These calculated values have been blurred a little, so none is exact.

The approximate r2SCAN with HSE06 band edges number for the E_c − E_F at the interface of OsB2 on 6H-SiC(000-1) (remark: this method failed its lab check) is about 1.1 eV.
Approximate HSE06 puts the energy change on moving the impurity from bulk silicon to the interface for the Ge/Si(111) heterojunction with Cu incorporated interstitially at the interface (1.95·10¹⁴ at./cm²) (remark: another sort of site lies lower) at about 0.0 eV.
The [0 1 0] migration barrier that approximate r2SCAN assigns to diffusion of Al-site Mg via Al vacancies in θ-Al2O3 (q = -4) is about 2.4 eV.
Our approximate PBE0 estimate of the trap level E_t − E_v (3+/2+) for N on O's site next to N on O's site in rutile SnO2 (P42/mnm) is about 1.8 eV.
In this work, the conduction band discontinuity ΔE_c (positive if higher in the top layer) for a SiH/HfNBr heterobilayer at the approximate r2SCAN+rVV10 with HSE06 band edges level is about 1.2 eV.
System: the Hf–Na complex (Hf_Si–Na_i) in low quartz (SiO2); functional: approximate HSE06; metastable trap level E_t − E_v (+/0): about 7.15 eV.
Going by approximate HSE06, the band offset shift (Al0.25Ga0.75As − GaAs) for Sc in place of Al or Ga at the interface of Al0.25Ga0.75As on GaAs(001) (1.56×10¹⁴ per cm²) should be about 0.0 eV.
We report the approximate r2SCAN max. E_TS over solute jumps for diffusion of Ge-site W via Ge vacancies in rutile GeO2 (q = -2) as about 4.34 eV.
Within the approximate HSE06 approximation, the complex binding energy for neutral pair from neutral constituents (energy cost of separating the pair) for the Mg–O complex (Mg_Si–O_C) in 4H-SiC takes the value about 6.4 eV.
For the work of separation without relaxation of ML ZrSe3 contacted by Zn(0001) (remark: the sheet didn't stay whole), approximate r2SCAN+rVV10 yields 1.09 J/m^2.
The entry for the Ge–Hf complex (Ge_Al–Hf_Al) in alpha-Al2O3 records the approximate HSE06 complex binding energy for neutral pair from neutral constituents (energy cost of separating the pair) as about 2.99 eV.
Property: ΔE_seg (deepest site); system: boron in hexagonal close-packed cobalt at 500 K; approximate r2SCAN value: -1.17 eV.
